Estimated by a model fitted to DFT

When a substitutional F impurity neighboring a substitutional Mg impurity in diamond (carbon) is calculated with surrogate HSE06 hybrid DFT (remark: shallow levels aren't counted), the (−/0) defect level below the bottom of the conduction band is 3.27 eV.

We ran estimated r2SCAN meta-GGA on Br diffusing interstitially in cadmium telluride (1+ charge state) and found that its migration barrier is 0.56 eV.

When Zr-site Li neighboring a Zr vacancy in monoclinic zirconium dioxide (space group #14) is calculated with ML-estimated HSE06 hybrid DFT (remark: shallow levels aren't counted), the (5−/3−) defect level above the top of the valence band is 2.43 eV.

When Ba on C's site next to P on Si's site in 3C-SiC (space group F-43m) is calculated with estimated HSE06 hybrid DFT (remark: shallow levels aren't counted), the (0/+) defect level above the top of the valence band is 1.16 eV.

When Al-site Ca neighboring Al-site Hf in aluminum arsenide is calculated with ML-HSE06 hybrid DFT (remark: shallow levels aren't counted), the (0/+) defect level above the top of the valence band is 0.01 eV.

We ran ML-predicted HSE06 hybrid DFT on Ba on Hf's site next to Na on Hf's site in monoclinic HfO2 (space group P21/c) and found that its binding energy of the complex ((Ba$_{Hf}$–Na$_{Hf}$)′ formed from Ba$_{Hf}^{×}$ + Na$_{Hf}$′, energy cost of separating the pair) is 1.96 eV.

We ran ML-HSE06 hybrid DFT on a substitutional Bi impurity neighboring Co in an interstitial position in silicon (remark: shallow levels aren't counted) and found that its (0/+) defect level above the top of the valence band is 0.83 eV.

When N-site S neighboring Ga-site W in gallium nitride is calculated with surrogate HSE06 hybrid DFT (remark: shallow levels aren't counted), the (2+/3+) defect level above the top of the valence band is 1.05 eV.